Surrogate-model predictions

* Co2MnAl (100) on Ir (111): ML-r2SCAN+rVV10 work of separation 5.58 J/m²
* BaI2 (001) on CuGaSe2 (101): ML-r2SCAN+rVV10 work of separation 0.29 J/m²
* NaCl (110) on Ca4Sb2O (001): ML-r2SCAN+rVV10 work of separation 0.39 J/m²
* VIr3 (100) on Tc (10-10): ML-r2SCAN+rVV10 work of separation 6.2 J/m²
* KZnF3 (110) on ZnSnP2 (110): ML-r2SCAN+rVV10 work of separation 0.82 J/m²
* PdTe2 (0001) on NbSi2 (0001): ML-r2SCAN+rVV10 work of separation 1.59 J/m²
* IrSi (101) on CrSi2 (10-10): ML-r2SCAN+rVV10 (remark: this method failed a lab check: work of separation) work of separation 3.38 J/m²
* HfN (100) on Al (100): ML-r2SCAN+rVV10 work of separation 1.95 J/m²
* V3Sb (110) on NbP (001): ML-r2SCAN+rVV10 work of separation 4.98 J/m²
* R-3m Bi(01-12) on Pm-3m YPd3(110): ML-r2SCAN+rVV10 work of separation 2.27 J/m²
* Ca2V2O7 (001) on Ge2ON2 (010): ML-r2SCAN+rVV10 work of separation 1.3 J/m²
* TmOI (001) on tetragonal HfO2 (001): ML-r2SCAN+rVV10 work of separation 0.24 J/m²
* Fm-3m RbH(110) on Pm-3m ScF3(110): ML-r2SCAN+rVV10 work of separation 1.36 J/m²
* P63/mmc TlInS2(0001) on I-42d CdGeAs2(101): ML-r2SCAN+rVV10 work of separation 0.37 J/m²
* Pm-3m ZrRh3(111) on R-3 ZnPtF6(01-12): ML-r2SCAN+rVV10 (remark: this method failed a lab check: work of separation) work of separation 1.55 J/m²
* tetragonal HfO2 (100) on GeF2 (101): ML-r2SCAN+rVV10 work of separation 1.47 J/m²
* BaF2 (111) on Ag2SO4 (001): ML-r2SCAN+rVV10 work of separation 0.62 J/m²
* VH2 (111) on TlAgTe (101): ML-r2SCAN+rVV10 (remark: this method failed a lab check: work of separation) work of separation 0.61 J/m²
* Zr2InN (10-10) on Cu (111): ML-r2SCAN+rVV10 work of separation 1.95 J/m²
* ScPt3 (100) on TiB2 (10-11): ML-r2SCAN+rVV10 work of separation 4.18 J/m²
* P4/nmm ZrSiS(001) on R-3c AlF3(01-12): ML-r2SCAN+rVV10 (remark: this method failed a lab check: work of separation) work of separation 0.45 J/m²
* Cmcm CrB(021) on R-3m Sb(01-15): ML-r2SCAN+rVV10 work of separation 2.69 J/m²
* RuB2 (001) on hexagonal Co (0001): ML-r2SCAN+rVV10 work of separation 3.05 J/m²
* InBi (001) on BaAgSb (10-10): ML-r2SCAN+rVV10 (remark: this method failed a lab check: work of separation) work of separation 0.79 J/m²
* Ni3Sn4 (001) on GaSe (0001) [P6_3/mmc]: ML-r2SCAN+rVV10 (remark: this method failed a lab check: work of separation) work of separation 0.39 J/m²
* Ir2Si (010) on HfSi2 (010): ML-r2SCAN+rVV10 work of separation 4.76 J/m²
* TaN (10-10) [P-6m2] on Mg2Si (110): ML-r2SCAN+rVV10 (remark: this method failed a lab check: work of separation) work of separation 1.49 J/m²
* ScPt3 (111) on SiS2 (100): ML-r2SCAN+rVV10 (remark: this method failed a lab check: work of separation) work of separation 0.58 J/m²
* CaAg (001) on Sb2Te3 (0001): ML-r2SCAN+rVV10 (remark: this method failed a lab check: work of separation) work of separation 1.46 J/m²
* YbIn (100) on V (111): ML-r2SCAN+rVV10 work of separation 3.37 J/m²
* Pd2Ge (10-10) on V (100): ML-r2SCAN+rVV10 work of separation 4.09 J/m²
* YAg (100) on LuIr2 (111): ML-r2SCAN+rVV10 work of separation 4.18 J/m²